Estimates from a network trained on simulations for possibly hypothetical materials (not calculations).

Calculations on Ca₄LaMg₅ (space group No. 123) with ML-DFT-r2SCAN yield a bulk over shear modulus of 1.73.

Calculations on F₈K₂Rh (space group No. 12) with ML-DFT-r2SCAN yield a bulk over shear modulus of 2.59.

Calculations on N₂Ti₃ (space group No. 71) with ML-DFT-r2SCAN yield a bulk over shear modulus of 1.64.

With ML-DFT-r2SCAN, we obtain for Ag₂Ga₅ (space group No. 12) a bulk over shear modulus of 4.16.

With ML-DFT-r2SCAN, we obtain for BaPd₄Sc₆ (space group No. 187) a bulk over shear modulus of 3.59.

Calculations on Ga₅MgRhRu₂Y₃ (space group No. 119) with ML-DFT-r2SCAN yield a bulk over shear modulus of 2.46.

With ML-DFT-r2SCAN, we obtain for Ag₂Bi₅Sb₅Se₈ (space group No. 12) a bulk over shear modulus of 2.27.

With ML-DFT-r2SCAN, we obtain for Ag₅Ca₄Sr (space group No. 123) a bulk over shear modulus of 2.40.

With ML-DFT-r2SCAN, we obtain for Sr2MnZrSe5 (space group Cmc21) a bulk over shear modulus of 1.77.

With ML-DFT-r2SCAN, we obtain for La4MgAl13Pd (space group Im-3) a bulk over shear modulus of 1.59.

Calculations on Tm3Hf2TiGa3 (space group Pnma) with ML-DFT-r2SCAN yield a bulk over shear modulus of 1.78.

With ML-DFT-r2SCAN, we obtain for B₃Ir₃RhZn (space group No. 47) a bulk over shear modulus of 2.83.

With ML-r2SCAN+rVV10, we obtain for Br₂CoH₈N₄Zn₁₂ (space group No. 8) a bulk over shear modulus of 2.71.

Calculations on Al₅P₄Si (space group No. 160) with ML-DFT-r2SCAN yield a bulk over shear modulus of 2.06.

Calculations on Li9Si2Bi3Se12 (space group P21/c) with ML-r2SCAN+rVV10 yield a bulk over shear modulus of 1.72.

With ML-r2SCAN+rVV10, we obtain for C₈H₁₆In₂N₈Ni (space group No. 12) a bulk over shear modulus of 2.35.